# Machine-learning estimates for materials that may not exist

Crystal	Symmetry	Theory	Electrical resistivity at 300 K [micro-ohm cm]
LaRh<sub>3</sub>Sb<sub>2</sub>	C2/m	ML-r²SCAN	83
PrAuRh	P-62m	ML-r²SCAN	42.1
Ti2Mo3Al5	P-62m	ML-r²SCAN	50
YAuSi	Pnma	ML-r²SCAN	59
Sc<sub>2</sub>Ni<sub>4</sub>GaGe<sub>3</sub>	P-4m2	ML-r²SCAN	24.5
Ti<sub>5</sub>As<sub>3</sub>N	P6<sub>3</sub>/mcm	ML-r²SCAN	111
SrNiAs	I4<sub>1</sub>md	ML-PBEsol	42.8
HfZr<sub>6</sub>Zn<sub>2</sub>	P-1	ML-PBEsol	111
Sm2Pd2Pb	P4/mbm	ML-r²SCAN	32.2
Rh<sub>6</sub>Sn<sub>5</sub>B<sub>2</sub>	P-62m	ML-r²SCAN	19.2
Gd<sub>4</sub>Sn<sub>2</sub>S	I-42d	ML-PBEsol	146
Sc<sub>2</sub>VB<sub>5</sub>	Cmcm	ML-r²SCAN	20.8
Dy<sub>3</sub>In<sub>2</sub>GaAg<sub>8</sub>P<sub>4</sub>	C2	ML-r²SCAN	42.9
Y2Al3Si5	Ibam	ML-PBEsol	24.1
Fe<sub>9</sub>Tc<sub>2</sub>Ge<sub>2</sub>As<sub>4</sub>	P6<sub>3</sub>/mmc	ML-r²SCAN	127
W<sub>2</sub>NiB<sub>2</sub>	Immm	ML-PBEsol with spin–orbit coupling	24.6